Calculated results with some random noise added

| compound | space group | system | theory | remark | result |
|---|---|---|---|---|---|
| 2H-tungsten(IV) sulfide | - | missing W atom adjacent to S-site C (VW–CS) | approximate HSE06 | - | trap depth E_c − E_t (-1/0) 0.5 eV |
| 4H-carborundum | - | C-site S adjacent to Si-site Ga (SC–GaSi) | approximate HSE06 | - | donor ionization energy (0/+1) 0.36 eV |
| tetragonal hafnium(IV) silicate | I4₁/amd | Si-on-Hf antisite adjacent to Si-site P (SiHf–PSi) | approximate HSE06 | P_Si–Si_Hf(-4) may not be converged; P_Si–Si_Hf(-5) can rearrange into a lower defect; P_Si–Si_Hf(-5) may not be converged; the host may rearrange around P_Si–Si_Hf(-4) | trap depth E_c − E_t (-5/-4) 0.71 eV |
| hexagonal lanthanum sesquioxide | - | missing La atom adjacent to La-site Ge (VLa–GeLa) | approximate HSE06 | the host may rearrange around Ge_La–v_La(+1); the host may rearrange around Ge_La–v_La(0); Ge_La–v_La can rearrange into a lower defect | donor ionization energy (0/+1) 3.54 eV |